Output of a DFT surrogate for materials that may not exist (not calculations):

a-La-Zr-Hf-O (cation ratio La:Zr:Hf = 45:44:11) | ML-r2SCAN+rVV10 (remark: a learned potential made the glass) | formation energy: -3.74 eV/atom
amorphous Sn62Si11Te27 | ML-r2SCAN+rVV10 (remark: a learned potential made the glass) | formation energy: 0.06 eV/atom
amorphous Hf57Y27Si16 oxynitride with 32% N | ML-r2SCAN+rVV10 (remark: a learned potential made the glass) | formation energy: -2.99 eV/atom
a-Ti-Nb-La-Al-O (cation ratio Ti:Nb:La:Al = 41:40:14:5) | ML-r2SCAN+rVV10 (remark: a learned potential made the glass) | formation energy: -3.19 eV/atom
a-In-Sn-Mg-O (cation ratio In:Sn:Mg = 45:31:24) | ML-r2SCAN+rVV10 (remark: a learned potential made the glass) | formation energy: -1.99 eV/atom
amorphous germanium-silicon-tellurium (46 at.% Ge, 15 at.% Si and 39 at.% Te) | ML-r2SCAN+rVV10 (remark: a learned potential made the glass) | formation energy: 0.10 eV/atom
amorphous As33P8Sb10Te49 | ML-r2SCAN+rVV10 (remark: a learned potential made the glass) | formation energy: 0.11 eV/atom
amorphous germanium-silicon-tellurium-sulfur (24 at.% Ge, 6 at.% Si, 54 at.% Te and 16 at.% S) | ML-r2SCAN+rVV10 (remark: a learned potential made the glass) | formation energy: -0.06 eV/atom
amorphous Ni48P33B19 | ML-r2SCAN (remark: a learned potential made the glass) | formation energy: -0.16 eV/atom
amorphous germanium-antimony-tellurium (31 at.% Ge, 17 at.% Sb and 52 at.% Te) | ML-r2SCAN+rVV10 (remark: a learned potential made the glass) | formation energy: 0.06 eV/atom
amorphous Co69P17Mo10C4 | ML-r2SCAN (remark: a learned potential made the glass) | formation energy: -0.02 eV/atom
amorphous As32Al13Ga36Te19 | ML-r2SCAN+rVV10 (remark: a learned potential made the glass) | formation energy: -0.26 eV/atom
amorphous Hf86Zr11Si3 oxynitride with 18% N | ML-r2SCAN+rVV10 (remark: a learned potential made the glass) | formation energy: -3.32 eV/atom
a-Nb-Bi-Ge-O (cation ratio Nb:Bi:Ge = 66:20:14) | ML-r2SCAN+rVV10 (remark: a learned potential made the glass) | formation energy: -2.48 eV/atom
amorphous aluminum-hydrogen (44 at.% Al and 56 at.% H, mass density 2.073 g cm⁻³) | ML-r2SCAN+rVV10 (remark: a learned potential made the glass) | formation energy: -0.01 eV/atom
amorphous B/Li-doped WO3 (10 cation % B and 6 cation % Li) | ML-r2SCAN+rVV10 (remark: a learned potential made the glass) | formation energy: -2.24 eV/atom
amorphous Si68Pd26Mg6 oxynitride with 42% N | ML-r2SCAN+rVV10 (remark: a learned potential made the glass) | formation energy: -1.80 eV/atom
a-Al-Zr-Hf-Ti-O (cation ratio Al:Zr:Hf:Ti = 41:35:14:10) | ML-r2SCAN+rVV10 (remark: a learned potential made the glass) | formation energy: -3.47 eV/atom
amorphous Nb-doped HfO2 (7 cation % Nb) | ML-r2SCAN+rVV10 (remark: a learned potential made the glass) | formation energy: -3.67 eV/atom
amorphous Sb6Se86Te8 | ML-r2SCAN+rVV10 (remark: a learned potential made the glass) | formation energy: 0.07 eV/atom
a-(Ti0.83Te0.17)O2 | ML-r2SCAN+rVV10 (remark: a learned potential made the glass) | formation energy: -2.91 eV/atom
amorphous molybdenum-sulfur (16 at.% Mo and 84 at.% S) | ML-r2SCAN+rVV10 (remark: a learned potential made the glass) | formation energy: -0.22 eV/atom
amorphous molybdenum-boron (52 at.% Mo and 48 at.% B) | ML-r2SCAN (remark: a learned potential made the glass) | formation energy: -0.12 eV/atom
amorphous Ti-doped P2O5 (13 cation % Ti) | ML-r2SCAN+rVV10 (remark: a learned potential made the glass) | formation energy: -2.35 eV/atom
amorphous germanium-arsenic-tellurium (25 at.% Ge, 36 at.% As and 39 at.% Te) | ML-r2SCAN+rVV10 (remark: a learned potential made the glass) | formation energy: 0.09 eV/atom
a-Zr0.61Al0.39O1.451N0.236 | ML-r2SCAN+rVV10 (remark: a learned potential made the glass) | formation energy: -3.19 eV/atom
amorphous Ga13Se64Te23 | ML-r2SCAN+rVV10 (remark: a learned potential made the glass) | formation energy: -0.12 eV/atom
a-Hf-Al-Sr-O (cation ratio Hf:Al:Sr = 50:42:8) | ML-r2SCAN+rVV10 (remark: a learned potential made the glass) | formation energy: -3.52 eV/atom
amorphous La54Al25Hf21 oxide | ML-r2SCAN+rVV10 (remark: a learned potential made the glass) | formation energy: -3.64 eV/atom
a-Hf28.7La10.6O35.8N24.9 | ML-r2SCAN+rVV10 (remark: a learned potential made the glass) | formation energy: -2.89 eV/atom
amorphous gallium-niobium-selenium (31 at.% Ga, 9 at.% Nb and 60 at.% Se) | ML-r2SCAN+rVV10 (remark: a learned potential made the glass) | formation energy: -0.61 eV/atom
amorphous silicon-arsenic-tellurium-selenium (15 at.% Si, 42 at.% As, 10 at.% Te and 33 at.% Se) | ML-r2SCAN+rVV10 (remark: a learned potential made the glass) | formation energy: -0.09 eV/atom